Properties predicted by machine learning for possibly hypothetical materials (not first-principles results)

With ML-r²SCAN, we obtain for orthorhombic CaPd2Ag10 [Fmmm] an enthalpy of formation of -0.11 eV atom⁻¹.
Calculations on monoclinic Tl2Au2P2Se6 [C2/m] with ML-r²SCAN+rVV10 yield an enthalpy of formation of -0.23 eV atom⁻¹.
With ML-r²SCAN+U+rVV10, we obtain for monoclinic Cu2AlBr6 [C2/m] an enthalpy of formation of -0.74 eV atom⁻¹.
Calculations on rhombohedral S6O18 [R-3] with ML-HSE06 yield an enthalpy of formation of -1.04 eV atom⁻¹.
With ML-r²SCAN, we obtain for orthorhombic Ta4NbRh3 [Pmmm] an enthalpy of formation of -0.37 eV atom⁻¹.
Calculations on cubic Sc3Ni2SbS3 [P2_13] with ML-r²SCAN yield an enthalpy of formation of -1.39 eV atom⁻¹.
Calculations on LaNb(PO4)2(SO4) [Cc] with ML-r²SCAN yield an enthalpy of formation of -2.56 eV atom⁻¹.
Calculations on monoclinic K3NaMg2Sn2 [Pm] with ML-r²SCAN yield an enthalpy of formation of -0.24 eV atom⁻¹.
Calculations on orthorhombic Cr2Si3 [Pmmn] with ML-r²SCAN+rVV10 yield an enthalpy of formation of -0.15 eV atom⁻¹.
Calculations on orthorhombic Nb8V17Re3Sn4Rh6 [Amm2] with ML-r²SCAN yield an enthalpy of formation of -0.31 eV atom⁻¹.
With ML-r²SCAN+rVV10, we obtain for GaBiAsPd [P3m1] an enthalpy of formation of -0.21 eV atom⁻¹.
With ML-r²SCAN, we obtain for tetragonal Ce3ThZr2O12 [P4/mmm] an enthalpy of formation of -3.76 eV atom⁻¹.
Calculations on TlPb6BiMgSi6O21 [R-3] with ML-r²SCAN yield an enthalpy of formation of -2.24 eV atom⁻¹.
Calculations on HoMoC2 [Amm2] with ML-r²SCAN yield an enthalpy of formation of -0.38 eV atom⁻¹.
Calculations on orthorhombic CePd2Sn3 [Pbcm] with ML-r²SCAN yield an enthalpy of formation of -0.68 eV atom⁻¹.
Calculations on triclinic calcium sulphite [P-1] with ML-r²SCAN yield an enthalpy of formation of -2.32 eV atom⁻¹.
With ML-r²SCAN+rVV10, we obtain for trigonal HfCu18Ge2Pd9 [P31m] an enthalpy of formation of -0.16 eV atom⁻¹.
With ML-r²SCAN+rVV10, we obtain for monoclinic RbAlGe4Se10 [Pc] an enthalpy of formation of -0.54 eV atom⁻¹.
Calculations on Rb2SiSe2S [P-1] with ML-r²SCAN+rVV10 yield an enthalpy of formation of -1.21 eV atom⁻¹.
With ML-r²SCAN, we obtain for monoclinic CuIrS2 [P2/m] an enthalpy of formation of -0.36 eV atom⁻¹.
Calculations on triclinic MnCr2O8 [P-1] with ML-r²SCAN+U yield an enthalpy of formation of -1.60 eV atom⁻¹.
With ML-r²SCAN, we obtain for ThRu4As10B2 [Pmmm] an enthalpy of formation of -0.47 eV atom⁻¹.
With ML-r²SCAN, we obtain for orthorhombic WCoAlB6 [Pbam] an enthalpy of formation of -0.17 eV atom⁻¹.
With ML-r²SCAN, we obtain for Ca2YSc [P4mm] an enthalpy of formation of 0.10 eV atom⁻¹.
Calculations on Pt3Cu [Pm-3m] with ML-r²SCANh yield an enthalpy of formation of -0.15 eV atom⁻¹.
Calculations on monoclinic V6ClO5F10 [C2/m] with ML-r²SCAN+U yield an enthalpy of formation of -2.78 eV atom⁻¹.
With ML-r²SCAN+rVV10, we obtain for hexagonal Y6ZnBi2 [P-62m] an enthalpy of formation of -0.62 eV atom⁻¹.
Calculations on monoclinic MnPdO4 [P2_1/c] with ML-r²SCAN+U yield an enthalpy of formation of -1.19 eV atom⁻¹.
Calculations on TaNb3Cu3CO16 [R-3] with ML-r²SCAN yield an enthalpy of formation of -2.01 eV atom⁻¹.
Calculations on cubic Pa3Te [Pm-3m] with ML-vdW-DF-cx yield an enthalpy of formation of -0.27 eV atom⁻¹.
With ML-r²SCAN, we obtain for tetragonal Sr2Pd3GaCu4 [P-4m2] an enthalpy of formation of -0.33 eV atom⁻¹.
Calculations on tetragonal Hf7GaSiAsO20 [P-4m2] with ML-r²SCAN yield an enthalpy of formation of -3.24 eV atom⁻¹.